Rough figures, taken from calculations and perturbed at random

approximate HSE06 run on GeO2 in P3121, migration of interstitial Mo, α-quartz, charge +2, unpaired electrons: 2 finished: migration barrier (along [0 0 1]) = 1.56 eV
approximate r2SCAN run on In2O3 in Ia-3, S migration by the vacancy mechanism, bixbyite, on O's site, paired with a vacancy of O, charge +2 finished: diffusion barrier (in all three dimensions) = 2.58 eV
approximate r2SCAN run on SiC in F-43m, Se substituting Si and migrating via a Si vacancy, q = 0, 3C, unpaired electrons: 2 (remark: In r2SCAN the search met a form with two or more host atoms on other elements' sites, 1.6 eV under the path's top) finished: rate-limiting migration barrier (in all three dimensions) = 4.8 eV
approximate r2SCAN run on BAs in F-43m, Zn_B-V_B pair carrying total charge -4, zinc-blende (remark: The guest and the vacancy have formal charges of one sign, so they may repel, and be kept together only by the definition; In r2SCAN a form with the empty site further from the guest, or the host further rearranged, lies up to 0.2 eV below the lowest compact form; The r2SCAN search in 216 sites also met a path whose top is at only about 3.1 eV) finished: migration enthalpy (in all three dimensions) = 3.83 eV
approximate HSE06 run on SiGe in F-43m, mobile interstitial Fe, q = +1, ordered zinc-blende, unpaired electrons: 3 (remark: The search reached its limit of time before it had tried every likely hop, so a lower path is likelier than usual) finished: hopping barrier for long-range diffusion (in all three dimensions) = 0.84 eV
approximate r2SCAN run on AlAs, interstitial N atoms with charge -1, zinc-blende finished: migration barrier (in all three dimensions) = 2.19 eV
approximate r2SCAN run on InGaAs2, Pt_i^+1, ordered zinc-blende, unpaired electrons: 1 (remark: The search reached its limit of time before it had tried every likely hop, so a lower path is likelier than usual) finished: kinetic barrier to long-range diffusion (at least along [1 -1 0]) = 0.84 eV
approximate r2SCAN run on HfZrO4 in Pc, mobile interstitial Au carrying total charge +3, ordered ferroelectric (remark: r2SCAN's barrier changed by +0.33 eV from the smaller supercell to the larger, so it may not be converged in the cell's size) finished: migration barrier (along [1 0 0]) = 2.35 eV
approximate r2SCAN run on cubic BN, interstitially diffusing H in charge state +1 finished: migration barrier (in all three dimensions) = 0.64 eV
approximate r2SCAN run on zircon, ZrSiO4, +1 state of Li atom at an interstitial site finished: kinetic barrier to long-range diffusion (along [0 0 1]) = 0.11 eV
approximate HSE06 run on cuprite Cu2O, interstitial Zn atoms, q = 0 finished: kinetic barrier to long-range diffusion (in all three dimensions) = 1.26 eV
approximate r2SCAN run on YF3, Pt(i) [+2], orthorhombic finished: kinetic barrier to long-range diffusion (along [0 1 0]) = 1.18 eV
approximate r2SCAN run on GaAs in F-43m, Al_Ga bound to a nearest-neighbour Ga vacancy carrying total charge -3, zinc-blende finished: migration energy (in all three dimensions) = 1.88 eV
approximate r2SCAN run on WC-type TaN, O in interstitial configuration (remark: In r2SCAN a form with the displaced host atom further from the guest, or the host further rearranged, lies up to 2.0 eV below the lowest compact form) finished: long-range migration barrier (along [0 0 1]) = 4.13 eV
approximate r2SCAN run on MgO in Fm-3m, Cr in interstitial configuration [+3], rock-salt, unpaired electrons: 3 (remark: 1 of the search's elastic bands or relaxations gave no result, which could hide a lower path; In r2SCAN a form with the displaced host atom further from the guest, or the host further rearranged, lies up to 0.8 eV below the lowest compact form) finished: migration energy (in all three dimensions) = 1.27 eV
approximate r2SCAN run on Au in Fm-3m, interstitially diffusing C, fcc finished: migration barrier (in all three dimensions) = 0.66 eV
approximate r2SCAN run on GaN in P63mc, interstitial Ta in the +3 charge state, wurtzite (remark: In r2SCAN a form with the displaced host atom further from the guest, or the host further rearranged, lies up to 0.2 eV below the lowest compact form) finished: migration enthalpy (within the (0 0 1) plane) = 1.65 eV
approximate HSE06 run on HfO2, +2 state of interstitially diffusing Ti, monoclinic (remark: If the spin changes on the way, to 2 unpaired electrons, the barrier in r2SCAN could be as low as 2.66 eV; If the spin changes on the way, to 2 unpaired electrons, the barrier in HSE06 could be as low as 2.61 eV) finished: migration barrier (along [1 0 1]) = 2.77 eV
approximate HSE06 run on bulk 2H-WS2, H in interstitial configuration, q = +1 finished: migration energy (within the (0 0 1) plane) = 0.1 eV
approximate r2SCAN run on TaC in Fm-3m, interstitial O atoms, rock-salt finished: migration enthalpy (in all three dimensions) = 1.14 eV
approximate r2SCAN run on Y3Al5O12, diffusing Sb interstitials [+5], garnet (remark: In r2SCAN a form with the displaced host atom further from the guest, or the host further rearranged, lies up to 0.6 eV below the lowest compact form) finished: migration energy (in all three dimensions) = 2.83 eV
approximate r2SCAN run on Ge in Fd-3m, -2 state of N_Ge with a neighbouring V_Ge, diamond-cubic, unpaired electrons: 1 (remark: The search reached its limit of time before it had tried every likely hop, so a lower path is likelier than usual; r2SCAN's barrier changed by +0.30 eV from the smaller supercell to the larger, so it may not be converged in the cell's size; At the lowest form or the saddle a carrier is only weakly bound, and spreads over much of the supercell) finished: migration barrier (in all three dimensions) = 2.52 eV
approximate r2SCAN run on Si3N4, Ca_i [+2], β-phase finished: migration barrier (along [0 0 1]) = 0.17 eV
approximate HSE06 run on InP in F-43m, K on interstitial sites [+1], zinc-blende finished: kinetic barrier to long-range diffusion (in all three dimensions) = 1.46 eV